{"formula": "tetragonal Ag4USe5", "sg": "I4/m", "xc": "ML-HSE06", "predicted bandgap energy [eV]": 0.06}
{"formula": "orthorhombic PbZrO3", "sg": "Amm2", "xc": "ML-DD-RSH-CAM with spin-orbit coupling", "predicted bandgap energy [eV]": 3.99}
{"formula": "La7CO10", "sg": "P-1", "xc": "ML-HSE06", "predicted bandgap energy [eV]": 4.05}
{"formula": "Rb2PbZnO4", "sg": "I-4", "xc": "ML-HSE06", "predicted bandgap energy [eV]": 2.24}